Machine-learning estimates, not calculations

1. P-3m1 BaMg2Sb2(0001) on I4/mmm Na2HgO2(110): estimated r²SCAN+rVV10 work of separation 0.9 J/m²
2. Ni(111)/Nb₂C(0001) interface: estimated r²SCAN+rVV10 (remark: this method has passed no lab check, and failed one on pairs that react) work of separation 5.3 J/m²